Estimated by a model fitted to DFT

## orthorhombic Ca₃SiO(001) covered by WC-type MoP(101̄0)
ML-predicted r2SCAN+rVV10 results
remark: this method failed a lab check: work of separation
work of separation: 1.75 J/m²

## Pmmn CuTe(001) on P213 RhSi(111)
ML-predicted r2SCAN+rVV10 results
work of separation: 1.32 J/m²

## rock-salt ErAs(100) covered by cubic CoGa(110)
ML-predicted r2SCAN+rVV10 results
work of separation: 1.82 J/m²

## cubic YB₆(110) covered by hexagonal SrPd₅(101̄0)
ML-predicted r2SCAN+rVV10 results
work of separation: 3.3 J/m²